ML estimates for materials that may not exist

compound; symmetry; functional; RI (long-wavelength limit)
Zn2CdTe3; Cc; ML-r2SCAN+rVV10 shifted to the HSE06 gap; 2.72
RbRhOF3; C2/m; ML-r2SCAN+U shifted to the HSE06 gap; 2.19
ZnKNbF6; P-31c; ML-r2SCAN shifted to the HSE06 gap; 1.489
Rb2NaCrF6; Pm; ML-r2SCAN+U shifted to the HSE06 gap; 1.456
Rb3TlOs2O8; P-3m1; ML-r2SCAN shifted to the HSE06 gap; 1.95
K2CeAu2S4; C2/m; ML-r2SCAN shifted to the HSE06 gap; 2.52
C11H11CdFO5; P-1; ML-r2SCAN+rVV10 shifted to the HSE06 gap; 1.72
KGdW2Se8; C2/c; ML-r2SCAN shifted to the HSE06 gap; 2.74
RuOF3; C2/m; ML-r2SCAN+U+rVV10 shifted to the HSE06 gap; 2.58
LiBa3AuO6; R-3c; ML-r2SCAN shifted to the HSE06 gap; 2.11
C4F6AgN3O3S; P-1; ML-r2SCAN+rVV10 shifted to the HSE06 gap; 1.70
Sr2Sb2O2Se3; C2/m; ML-r2SCAN shifted to the HSE06 gap; 3.27
ordered In0.5Al0.5F2; C2/m; ML-r2SCAN+U+rVV10 shifted to the HSE06 gap; 1.84
Mg2TeO2(VO4)2; P-1; ML-r2SCAN shifted to the HSE06 gap; 2.07
Bi3PS6; Cmc2_1; ML-r2SCAN shifted to the HSE06 gap; 3.21
Tl3BiNp2S6; C2/m; ML-r2SCAN+rVV10 shifted to the HSE06 gap; 2.88
NaGe2(AsO4)3; R-3c; ML-r2SCAN shifted to the HSE06 gap; 1.71
Rb3La2BiS4O3; Cmcm; ML-r2SCAN shifted to the HSE06 gap; 2.21
PbZnGeO4; Cm; ML-r2SCAN shifted to the HSE06 gap+SOC; 1.97
SrCaZr2O6; Cmmm; ML-r2SCAN shifted to the HSE06 gap; 1.97
KNaBe2F6; C2/c; ML-r2SCAN shifted to the HSE06 gap; 1.370
CaTeO4; P2_1/c; ML-r2SCAN shifted to the HSE06 gap; 1.88
VZn4P3Pb2O16; P2_1/c; ML-r2SCAN shifted to the HSE06 gap; 1.84
Rb3La3NpS8; R-3m; ML-r2SCAN+rVV10 shifted to the HSE06 gap; 2.03
CsSr2Co2F11; I-4m2; ML-r2SCAN+U shifted to the HSE06 gap; 1.512
C16H10ClSbO2; P-1; ML-r2SCAN+rVV10 shifted to the HSE06 gap; 1.90
Cd(BrO3)2; P2_12_12_1; ML-r2SCAN+rVV10 shifted to the HSE06 gap; 1.85
Tl4Mo2Cl6OF4; P1; ML-r2SCAN+rVV10 shifted to the HSE06 gap; 2.08
C15H10ClNO2; Cc; ML-r2SCAN+rVV10 shifted to the HSE06 gap; 1.87
KRb3Bi4F16; P2/m; ML-r2SCAN shifted to the HSE06 gap; 1.63
SmZr3F15; R-3c; ML-r2SCAN shifted to the HSE06 gap; 1.553
BaSrPb6Se8; Cm; ML-r2SCAN shifted to the HSE06 gap+SOC; 3.59